# ML estimates (not first-principles results)

We ran ML-r2SCAN meta-GGA on Co54B24La12Fe10 glass (remark: a learned potential made the glass; the modulus is about 15% above a fully relaxed glass's) and found that its Young's modulus is 119 GPa.
When ErSb(100)/Li2O(111) is calculated with ML-r2SCAN+rVV10 (remark: this method failed a lab check), the W_sep is 0.45 J m⁻².
When the junction between KTaO3 and NaSbO3, pseudomorphic on LaAl0.25Sc0.75O3(001) is calculated with an ML model of a dielectric-dependent hybrid+SOC (remark: this method failed a lab check), the valence band offset of KTaO3 with respect to NaSbO3 is 0.42 eV.
When Co6Cu9Fe2Pt3Sc10 (#69) is calculated with ML-r2SCAN meta-GGA, the estimated bandgap is 0.00 eV.
We ran ML-r2SCAN+rVV10 with HSE06 band edges on Pm-3n Nb3Pt(111) on P312 SrGeTeO6(0001) (remark: this method failed a lab check) and found that its E_c − E_F at the interface is 0.33 eV.
We ran ML-r2SCAN+rVV10 on the single-layer WS2/Ta2Se interface and found that its unrelaxed W_sep is 0.34 J m⁻².
We ran an ML model of a dielectric-dependent hybrid+SOC on the junction between β-Ga2O3 and β-AlxIn1−xGaO3 (x = 0.5), pseudomorphic on β-Al1.25Ga0.75O3(001) (remark: this method failed a lab check) and found that its conduction band offset of β-Al0.5In0.5GaO3 with respect to β-Ga2O3 is -0.13 eV.
We ran ML-r2SCAN+rVV10 on Cl4Cu6NaPo12Si7 (#38) and found that its estimated bandgap is 0.00 eV.
When a B4DyTa(201) slab (#65) is calculated with ML-r2SCAN meta-GGA, the surface energy γ is 2.52 J m⁻².
When 56.1ZrO2–27.4La2O3–16.6HfO2 glass (mol%) is calculated with ML-r2SCAN+rVV10 (remark: a learned potential made the glass), the energy of formation ΔE_f is -3.74 eV per atom.
We ran ML-r2SCAN+rVV10 on Pt-ended delafossite-structured PtCoO2(0001) covered by RuAl(110) (remark: this method failed a lab check) and found that its W_sep is 5.61 J m⁻².
When CoF4In (#15) (for T = 300 K) is calculated with ML-r2SCAN+U, the κ_lat without phonon-isotope scattering is 1.37 W/(m·K).
When a Cl5CsI2(102) slab (#2) is calculated with ML-r2SCAN+rVV10, the surface energy γ is 0.16 J m⁻².
When V2GaC (P63/mmc) is calculated with ML-r2SCAN meta-GGA, the incompressibility is 189 GPa.
When a Cd9Pd4Sc11(201) slab (#65) is calculated with ML-r2SCAN meta-GGA, the work function φ is 3.73 eV.
When 96SiO2–4BaO glass (mol%) is calculated with ML-r2SCAN+rVV10 (remark: a learned potential made the glass), the energy of formation ΔE_f is -3.00 eV per atom.
We ran ML-r2SCAN meta-GGA on an alpha-BiNbO4(100) slab (from the bulk band edges) and found that its IP is 6.87 eV.
When amorphous Se65Al35 oxide is calculated with ML-r2SCAN meta-GGA (remark: a learned potential made the glass), the estimated gap with tail states is 3.33 eV.
When ZnO(10-10) covered by Re2P is calculated with ML-r2SCAN with HSE06 band edges (remark: this method failed a lab check), the E_c − E_F at the interface is 0.05 eV.
When the single-layer MoTe2/Sb(0001) interface is calculated with ML-r2SCAN+rVV10, the unrelaxed W_sep is 0.27 J m⁻².
When Nb(110)/Rb2S3(100) is calculated with ML-r2SCAN+rVV10 (remark: this method failed a lab check), the W_sep is 2.85 J m⁻².
When ErSi on AlGaN2(10-10) is calculated with ML-r2SCAN with HSE06 band edges (remark: this method failed a lab check; 4f levels left out), the E_c − E_F at the interface is 1.74 eV.
When Fm-3m Pt(111) on Pnma ThSe2(100) is calculated with ML-r2SCAN+rVV10 with HSE06 band edges (remark: this method failed a lab check), the E_c − E_F at the interface is 0.28 eV.
When the (10-12) surface of Mg3Sb2As4 (P-3m1) is calculated with ML-r2SCAN meta-GGA, the work function φ is 4.32 eV.